| crystal | functional | remark | Φ<sub>Bn</sub> [eV] |
|---|---|---|---|
| hexagonal PtSb(10-11) deposited on tetragonal Ba<sub>2</sub>ZnN<sub>2</sub>(001) | ML-r2SCAN+rVV10 with HSE06 band edges | this method failed a lab check | 0.65 |
| Cmcm TiSi2(021) on R-3m KDyS2(0001) | ML-r2SCAN+rVV10 with HSE06 band edges | this method failed a lab check; 4f levels left out | 2.97 |
| cubic TaC(100) deposited on cubic KMgF<sub>3</sub>(100) | ML-r2SCAN+rVV10 with HSE06 band edges | this method failed a lab check | 3.21 |
| β-Ta<sub>2</sub>N(11-2-1) deposited on orthorhombic Rb<sub>2</sub>P<sub>3</sub>(111) | ML-r2SCAN+rVV10 with HSE06 band edges | this method failed a lab check | 0.63 |